| compound | functional | remark | W$_{sep}$ (unrelaxed) [J/m²] |
|---|---|---|---|
| film of NbRe on a-Al$_{2}$O$_{3}$ | ML-r2SCAN meta-GGA | a learned potential made the glass | 2.70 |
| film of Ta$_{3}$Cr on a-ZrO$_{2}$ | ML-r2SCAN meta-GGA | a learned potential made the glass | 3.57 |